Task: estimate the ML-r2SCAN with HSE06 band edges result for the potassium interstitial (K(i)) in barium magnesium carbonate (BaMg(CO3)2) in R-3c, No. 167 (in the growth that favours it most) (remark: further charges may be stable).
Answer: energy of defect formation with the Fermi level at the gap centre 3.52 eV